Surrogate-model predictions

* P63mc ZnO(0001)B on P3121 BaZnO2(10-10): estimated r²SCAN+rVV10 interfacial work of separation 2.23 J/m²
* film of hexagonal ZrNi$_{3}$(0001) on cubic CdTe(111)A: estimated r²SCAN+rVV10 (remark: this method failed a lab check: work of separation) interfacial work of separation 1.7 J/m²